Neural-network predictions.

* K6CdTe4 [P63mc], Li on Cd's site: an ML model of the study of a defect (r²SCAN, against HSE06's band edges, with one trapped carrier's self-interaction removed) (remark: further charges may be stable) defect's formation energy in mid-gap, under the growth that favours it 0.1 eV